ML estimates (not first-principles results)

Calculations on Sc2Cu2Zn15 in R-3m with ML-r2SCAN yield a reflectance at the dip of 51.2 %. Calculations on Ba8IrNiSc2 in I4mm, tetragonal with ML-r2SCAN yield a reflectance at the dip of 42.0 %.